| Crystal | Space group | Functional | Plasma energy ħω_p [eV] |
|---|---|---|---|
| Li4Mg3Ag8Sb6 | P4mm | ML-DFT-r2SCAN | 2.36 |